Values estimated by a neural network for possibly hypothetical materials (not simulated directly)

Calculations on As2Rh2Y [Immm, #71] with ML-DFT (r2SCAN) yield a shear modulus of 53 GPa.

With ML-DFT (r2SCAN), we obtain for TiRe6Si4B2Ir [P312] a shear modulus of 134 GPa.